ML estimates for known or invented materials (not first-principles results).

[ML-r2SCAN+rVV10] trigonal CsAlTaSi2N5 in P3m1, trigonal: ε_2 at 1 eV excluding the intraband (Drude) term = 1.09
[ML-DFT-r2SCAN] Sr20Sc6Ti9Mn5 in C2/m: ε_2 at 1 eV excluding the intraband (Drude) term = 27.1
[ML-DFT-r2SCAN] monoclinic Hf3Ga3Co2Si12Ni10 in Pm, monoclinic: ε_2 at 1 eV excluding the intraband (Drude) term = 24.2
[ML-DFT-r2SCAN] trigonal Fe2Ru3Ga intermetallic in P-3m1, trigonal: ε_2 at 1 eV excluding the intraband (Drude) term = 48.2
[ML-DFT-r2SCAN] orthorhombic Zn3Ga2Au3 intermetallic in Immm, orthorhombic: ε_2 at 1 eV excluding the intraband (Drude) term = 49.6
[ML-DFT-r2SCAN] orthorhombic Ca2Y2Cu intermetallic in Ibam, orthorhombic: ε_2 at 1 eV excluding the intraband (Drude) term = 33.2
[ML-r2SCAN+rVV10] Mg2CaYTe4 in P2/m: ε_2 at 1 eV excluding the intraband (Drude) term = 1.01
[ML-DFT-r2SCAN] trigonal ThYPt2Sn2 intermetallic in P-3m1, trigonal: ε_2 at 1 eV excluding the intraband (Drude) term = 18.9